Task: estimate the ML model of a dielectric-dependent hybrid + SOC result for PbHfO3/KTaO3 on KTa0.5Nb0.5O3(001) (remark: this method failed a lab check).
Answer: CBM of the second layer relative to the first layer -0.2 eV

Q: What does an ML model of a dielectric-dependent hybrid + SOC give for the NaSbO3/Ba0.5Sr0.5TiO3 heterojunction on a (001) SrSnO3 substrate (remark: this method failed a lab check)?
A: The CBM of the second layer relative to the first layer is 1.3 eV.

Task: estimate the ML model of a dielectric-dependent hybrid + SOC result for the β-Al1.25In0.25Ga0.5O3/β-Al0.75In0.5Ga0.75O3 heterojunction on a (001) β-Ga2O3 substrate (remark: this method failed a lab check).
Answer: CBM of the second layer relative to the first layer -0.6 eV

Task: estimate the ML model of a dielectric-dependent hybrid + SOC result for the Sr0.5Pb0.5Sn0.5Ti0.5O3/PbZrO3 heterojunction on a (001) Ba0.5Sr0.5TiO3 substrate (remark: this method failed a lab check).
Answer: CBM of the second layer relative to the first layer -0.4 eV